Mg2FeZrO6 in P4/mmm by ML-r²SCAN+U -> N(EF) 0.097 per eV per atom